Estimated by a model fitted to DFT

A F interstitial paired with a N interstitial in m-HfO2 was studied in ML-DFT-HSE06 (remark: shallow levels aren't counted), where its transition level above valence band (+2/+1) equals 1.44 eV. Li on Al's site next to Sn on Al's site in wurtzite AlN (P63mc) was studied in surrogate DFT-HSE06, where its binding energy (positive if they attract) (Li_Al(0) + Sn_Al(+1) → Li_Al–Sn_Al(+1)) equals 0.31 eV. Within estimated DFT-HSE06, Be substituting for Si paired with vanadium substituting for C in 4H-SiC (P63mc) is found to have a binding energy (positive if they attract) (between neutral defects) of 4.26 eV. Within estimated DFT-r2SCAN, diffusion of interstitial Sc in ZrO2 (P21/c) (monoclinic, q=+3) is found to have a migration barrier of 2.06 eV. Within ML-predicted DFT-HSE06, Mg on Hf's site next to Re on Zr's site in HfZrO4 (Pc) (an ordered alloy) (remark: shallow levels aren't counted) is found to have a transition level above valence band (-3/-4) of 5.17 eV. Within ML-DFT-HSE06, F substituting for O paired with Nb substituting for Ga in monoclinic Ga2O3 is found to have a binding energy (positive if they attract) (between neutral defects) of 0.02 eV.